Q: What does ML-HSE give for U2SeSO8 (space group I4_1/amd)?
A: The predicted energy gap is 3.02 eV.

Q: What does ML-HSE give for LaSn5 (space group Immm)?
A: The predicted energy gap is 0.00 eV.

Task: estimate the ML-GW (G0W0 from r2SCAN) result for ordered Cd0.25Zn0.75Se (space group Amm2).
Answer: predicted energy gap 2.35 eV

Task: estimate the ML-G0W0 with spin-orbit coupling result for Rb7Zr7Sc7Bi2O31 (space group P-1).
Answer: predicted energy gap 5.05 eV

Task: estimate the ML-HSE result for zirconium nitride bromide (space group Pmmn).
Answer: predicted energy gap 2.78 eV

Task: estimate the ML-HSE result for Be4SiAg4Sn4Te3S10 (space group P2_1).
Answer: predicted energy gap 1.56 eV

Task: estimate the ML-HSE result for SnSiSO6 (space group C222_1).
Answer: predicted energy gap 5.44 eV

Q: What does ML-HSE give for La6Pu2Be3Si5O25 (space group C2)?
A: The predicted energy gap is 3.20 eV.

Q: What does ML-HSE give for Ti3Ta2V4WO20 (space group Cm)?
A: The predicted energy gap is 2.09 eV.

Task: estimate the ML-HSE result for K2RhF8 (space group C2/m).
Answer: predicted energy gap 2.21 eV

Q: What does ML-HSE give for URh4P2 (space group P4_2/mnm)?
A: The predicted energy gap is 0.00 eV.

Q: What does ML-HSE give for Ba8HfTi7O24 (space group I4/mmm)?
A: The predicted energy gap is 3.31 eV.

Task: estimate the ML-HSE result for La2NiAs2 (space group P6_3/mmc).
Answer: predicted energy gap 0.00 eV

Task: estimate the ML-HSE result for Pd2US4 (space group I4_1/a).
Answer: predicted energy gap 1.51 eV

Task: estimate the ML-HSE result for MgMnTiS4 (space group P3).
Answer: predicted energy gap 1.18 eV

Q: What does ML-HSE give for Rb2In3GaPb2Br16 (space group R-3)?
A: The predicted energy gap is 2.86 eV.

Q: What does ML-HSE give for Ag2PbCdO4 (space group C2/m)?
A: The predicted energy gap is 0.69 eV.

Task: estimate the ML-HSE result for Sr8Zn3FeMo4O24 (space group C2/m).
Answer: predicted energy gap 1.18 eV

Q: What does ML-DD-r2SCANH with spin-orbit coupling give for LuSnO4 (space group C2/c)?
A: The predicted energy gap is 4.30 eV.

Task: estimate the ML-HSE result for Ba12CuRu3O28 (space group P1).
Answer: predicted energy gap 0.60 eV

Task: estimate the ML-HSE result for Re3Sb7 (space group Im-3m).
Answer: predicted energy gap 0.05 eV

Task: estimate the ML-HSE result for Cs2AgIrCl6 (space group Fm-3m).
Answer: predicted energy gap 2.42 eV

Q: What does ML-HSE give for Sr2CdLa2Zr3O12 (space group P1)?
A: The predicted energy gap is 5.22 eV.

Q: What does ML-HSE give for YMoONp2 (space group P1)?
A: The predicted energy gap is 0.00 eV.